Estimated by a model fitted to DFT

compound & space group & system & method & remark & result \\
\hline
monoclinic HfO$_{2}$ & - & B–H defect pair (B$_{\mathrm{Hf}}$–H$_{\mathrm{i}}$) & ML-HSE06 & - & pair binding energy for B$_{\mathrm{Hf}}^{-1}$ + H$_{\mathrm{i}}^{-1}$ -> (B$_{\mathrm{Hf}}$-H$_{\mathrm{i}}$)$^{-2}$ (isolated defects minus complex) 1.16 eV \\
4H-SiC & P63mc & Sc on C's site next to Ti on Si's site & ML-predicted HSE06 & shallow levels aren't counted & (+2/+1) thermodynamic transition level above the valence band edge 0.51 eV \\